Surrogate-model predictions

Task: estimate the surrogate r2SCAN+rVV10 result for CdCN₂(01-12) covered by W₂B(101) (remark: this method failed a lab check: work of separation).
Answer: work of separation 2.14 J/m²